# Estimates from a network trained on simulations

| compound | method | remark | work of separation [J/m²] |
|---|---|---|---|
| 2L-CuSe2I | ML-r2SCAN+rVV10 | this method failed a lab check | 0.277 |
| 2L-Au2Se | ML-r2SCAN+rVV10 | this method failed a lab check | 0.372 |
| 2L-ZrVO4 | ML-r2SCAN+rVV10 | this method failed a lab check | 0.468 |
| 2L-Ni3S4 | ML-r2SCAN+rVV10 | this method failed a lab check | 0.483 |
| bilayer CuSCl | ML-r2SCAN+rVV10 | this method failed a lab check | 0.308 |
| 2L-AgC2Sb2H2Se2Cl | ML-r2SCAN+rVV10 | this method failed a lab check | 0.358 |
| 2L-PbCl2Te2S2 | ML-r2SCAN+rVV10 | this method failed a lab check | 0.299 |
| bilayer VOBr2 | ML-r2SCAN+rVV10 | this method failed a lab check | 0.235 |
| 2L-CuI2Cl | ML-r2SCAN+rVV10 | this method failed a lab check | 0.260 |
| 2L-SnAsO3Br | ML-r2SCAN+rVV10 | this method failed a lab check | 0.283 |
| bilayer FeGaS3 | ML-r2SCAN+rVV10 | this method failed a lab check | 0.275 |
| 2L-CrAg2S4 | ML-r2SCAN+rVV10 | this method failed a lab check | 0.306 |
| 2L-PtNiSe4 | ML-r2SCAN+rVV10 | this method failed a lab check | 0.437 |
| 2L-LuS3 | ML-r2SCAN+rVV10 | this method failed a lab check | 0.353 |
| 2L-NiSe3 | ML-r2SCAN+rVV10 | this method failed a lab check | 0.446 |
| 2L-In2Se3S10 | ML-r2SCAN+rVV10 | this method failed a lab check | 0.273 |